Estimates for ideal, clean interfaces

Q: What does ML-predicted r²SCAN+rVV10 give for HfO₂(210) (polar orthorhombic hafnia type) covered by Be(0001) (remark: this method failed a lab check: a work of adhesion's change between two substrates)?
A: The W_sep is 1.2 J m-2.

Task: estimate the ML-predicted r²SCAN+rVV10 result for Pnma TiSi(210) on P2/c InTaO4(010) (remark: this method failed a lab check: work of separation).
Answer: W_sep 1.79 J m-2

Q: What does ML-predicted r²SCAN+rVV10 give for trigonal Ti₃O(101̄1) deposited on orthorhombic IrSi(101)?
A: The W_sep is 4.4 J m-2.

Q: What does ML-predicted r²SCAN+rVV10 give for Ba(110) on CaWO4(112) (scheelite structure) (remark: this method failed a lab check: a work of adhesion's change between two substrates)?
A: The W_sep is 0.91 J m-2.

Q: What does ML-predicted r²SCAN+rVV10 give for Fd-3m LaRh2(100) on P21/c Pd7Se2(10-1)?
A: The W_sep is 3.49 J m-2.

Task: estimate the ML-predicted r²SCAN+rVV10 result for P63/mmc Ti2GaN(0001) on R-3c Cr2O3(01-12) (remark: this method failed a lab check: work of separation).
Answer: W_sep 4.5 J m-2

Task: estimate the ML-predicted r²SCAN+rVV10 result for tetragonal Ta₂B(101) deposited on cubic CdTe(111)A (remark: this method failed a lab check: work of separation).
Answer: W_sep 1.95 J m-2

Task: estimate the ML-predicted r²SCAN+rVV10 result for Cu3Au(111) on Zr-ended Zr2SnC(0001) (211 MAX structure) (remark: this method has passed no lab check, and failed one on pairs that react).
Answer: W_sep 3.75 J m-2

Task: estimate the ML-predicted r²SCAN+rVV10 result for B2 TiRe(100) deposited on orthorhombic K₂Se₃(110) (remark: this method failed a lab check: work of separation).
Answer: W_sep 2.79 J m-2

Q: What does ML-predicted r²SCAN+rVV10 give for Mo-terminated CuAl2-structured Mo₂B(001) covered by Ce(111) (remark: this method has passed no lab check, and failed one on pairs that react)?
A: The W_sep is 3.69 J m-2.

Task: estimate the ML-predicted r²SCAN+rVV10 result for F-43m NiMnSb(110) on I-42d CuInSe2(110) (remark: this method failed a lab check: work of separation).
Answer: W_sep 1.47 J m-2

Task: estimate the ML-predicted r²SCAN+rVV10 result for Fm-3m Xe(111) on P-3m1 Ba5Ta4O15(0001).
Answer: W_sep 0.19 J m-2

Task: estimate the ML-predicted r²SCAN+rVV10 result for L10 NbIr(101) deposited on hexagonal WC(112̄0).
Answer: W_sep 5.27 J m-2

Q: What does ML-predicted r²SCAN+rVV10 give for cubic SrTiO₃(100) deposited on cubic SrF₂(110)?
A: The W_sep is 1.32 J m-2.

Q: What does ML-predicted r²SCAN+rVV10 give for ZrO₂(111) (baddeleyite type) covered by Ce(111) (remark: this method failed a lab check: a work of adhesion's change between two substrates)?
A: The W_sep is 1.78 J m-2.

Q: What does ML-predicted r²SCAN+rVV10 give for P63/mmc Ti3AlC2(0001) on P6/mmm NbAu2(10-10)?
A: The W_sep is 4.12 J m-2.